According to ML-HSE06, Mg$_{\mathrm{Ga}}$ in GaAlO$_3$ (No. 155) (remark: further charges may be stable) has a (0/-1) level relative to the valence band maximum of 0.69 eV.
According to ML-r2SCAN, the (100) surface of CsY3Cu2Te6 (C2/m) has an E$_{surf}$ of 0.30 J/m^2.
At the ML-r2SCAN level, Ba4AgAl6AsSe10S6 (Pm) shows an estimated energy band gap of 1.21 eV.
According to ML-r2SCAN, the Re–Fe antisite pair in ReFe (No. 129) (charge: 0) has a formation energy of a close antisite pair of 0.23 eV.
According to ML-r2SCAN+rVV10, LuBiCdO2F4 (I4mm) has an estimated energy band gap of 2.45 eV.
At the ML-r2SCAN+rVV10 with HSE06 band edges level, a cubic GaAs(110)/cuprite Cu$_2$O(110) junction shows a valence band offset E$_v$(GaAs) − E$_v$(Cu$_2$O) of 0.38 eV.
According to ML-r2SCAN, AgCuCdSiS$_4$ (No. 82) (remark: without LO-TO splitting) has a highest Γ-point phonon frequency of 501 cm-1.
According to ML-rev-vdW-DF2, Ti3Ru2Se8 (C2) has a formation energy from the elements of -0.88 eV atom⁻¹.
According to ML-r2SCAN, CaAgBe$_2$ (No. 62) has an ω$_p$ of 3.61 eV.
At the ML-RPBE level, Zr$_2$CN(10-14) surface (No. 166) shows an energy of oxygen adsorption with the revised Perdew–Burke–Ernzerhof (RPBE) functional of 0.00 eV.
According to ML-r2SCAN, Rh solute in Ru at 750 K has an intergranular segregation free energy of -0.18 eV.
According to ML-r2SCAN, the Pt$_2$Ge/ZnO(10-10) contact has a γ$_{int}$ of 0.97 J/m^2.
At the ML-r2SCAN level, V$_{\mathrm{Mg}}^{0}$ in Mg$_2$Pt$_3$Au$_3$ (No. 47) (under magnesium-rich conditions) shows a defect formation enthalpy ΔH$_f$ of 2.97 eV.
At the ML-r2SCAN level, BaCu$_2$Ge (No. 166) shows an ω$_p$ of 4.42 eV.
At the ML-r2SCAN level, glassy Sn$_{0.62}$Al$_{0.38}$O$_{1.626}$N$_{0.122}$ (remark: a learned potential made the glass) shows a ΔE$_{form}$ of -2.20 eV atom⁻¹.
According to ML-r2SCAN, a neutral Al vacancy in BaCu11Al2 (Ibam) (Al-rich) has a defect formation enthalpy ΔH$_f$ of 1.81 eV.
According to ML-r2SCAN, VCr$_3$Rh$_4$ (No. 139) has a formation energy from the elements of -0.23 eV atom⁻¹.
At the ML-r2SCAN+rVV10 level, amorphous Si72B24Ga4 oxide (remark: a learned potential made the glass) shows a per-atom formation energy of -2.84 eV atom⁻¹.
According to ML-r2SCAN+rVV10 with HSE06 band edges, an orthorhombic Cu$_2$SnTe$_3$(010) contact to tetragonal BaTiO$_3$(100) (remark: this method failed a lab check) has an n-type Schottky barrier of 0.57 eV.
At the ML-r2SCAN+U level, CuSn(GaO$_3$)$_2$(0001) surface (No. 148) (from the bulk band edges) shows an ionization potential of 6.80 eV.
According to ML-r2SCAN+rVV10, hexagonal MoS$_2$(0001) on top of hexagonal VP(10-10) (remark: this method failed a lab check) has a work of interfacial separation of 0.34 J/m^2.
At the ML-r2SCAN level, a PtTl/a-Al$_2$O$_3$ stack (remark: a learned potential made the glass; this method failed a lab check) shows an effective work function (EWF) of 4.10 eV.
According to ML-r2SCAN+rVV10 with HSE06 band edges, a CrSi2-type TaGe$_2$(10-11) contact to SiC(100) (F-43m), fit 4 (remark: this method failed a lab check) has an n-type Schottky barrier of 0.49 eV.
According to an ML model of a learned potential, glassy (Ta$_2$O$_5$)$_{0.532}$(Sc$_2$O$_3$)$_{0.156}$(Y$_2$O$_3$)$_{0.147}$(SiO$_2$)$_{0.165}$ has a mass per unit volume of 6.04 g/cm3.